Estimated by a model fitted to DFT

* rock-salt MgO, K_i interstitial beside an Al atom occupying a Mg site: ML-predicted HSE06 binding energy of the pair in charge state 0 0.06 eV
* α-quartz GeO2 (space group P3121), first-neighbour pair formed by F substituting for O and C at an interstitial site: ML-estimated HSE06 binding energy of the complex formed via F_O(-1) + C_i(0) → F_O–C_i(-1) 2.17 eV
* monoclinic ZrO2, Hf-on-Zr substitution and substitutional Ba on the Zr site on neighbouring sites: estimated HSE06 (remark: shallow levels aren't counted) transition level above valence band (+1/0) 0.66 eV
* rhombohedral LaAlO3 (space group R-3c), F occupying one O site and one Y atom in place of a host La atom on neighbouring sites: ML-estimated HSE06 charge-neutral pair binding energy 0.06 eV
* wurtzite GaN, vacant N site next to In at a site normally held by Ga: estimated HSE06 (remark: shallow levels aren't counted) 0/-1 thermodynamic level (from VBM) 3.19 eV
* ZnSe (space group F-43m), interstitial Te atom [+2], zinc-blende: ML-r2SCAN long-range migration barrier 0.84 eV
* silicon, Zn(Si) diffusing via V(Si) with charge 0: estimated r2SCAN diffusion barrier 1.42 eV
* diamond-cubic Ge (space group Fd-3m), single Al atom replacing Ge next to C at an interstitial site: ML-estimated HSE06 binding energy (positive if they attract) (Fermi level at the valence band's top) 0.98 eV
* crystalline InGaZnO4, with Ga and Zn ordered in rows, Sc_In-F_i complex: ML-estimated HSE06 (remark: shallow levels aren't counted) transition level above valence band (+1/0) 0.46 eV
* zinc-blende ZnS (space group F-43m), Al on Zn's site next to Si on Zn's site: ML-HSE06 (remark: shallow levels aren't counted) energy of the +3/+1 transition above the valence band top 1.95 eV
* wurtzite AlN, complex of an As_N substitution and W replacing an Al atom: ML-estimated HSE06 binding energy (positive if they attract) (As_N(0) + W_Al(0) → As_N–W_Al(0)) 0.95 eV
* 4H-SiC, Al_Si-W_C pair: ML-estimated HSE06 neutral complex dissociation energy 3.12 eV
* ZB InP, interstitial Li next to interstitial O: estimated HSE06 binding energy of the neutral pair 0.28 eV
* Al2O3, interstitially diffusing Cd carrying total charge 0, θ-phase: estimated r2SCAN long-range migration barrier 0.55 eV
* monoclinic HfO2 (space group P21/c), Sn on Hf's site next to interstitial H: ML-predicted HSE06 neutral-state association energy 1.13 eV
* YF3 (space group Pnma), Se hopping via vacancies, orthorhombic, on F's site, paired with a vacancy of F, charge 0: ML-r2SCAN migration barrier 2.19 eV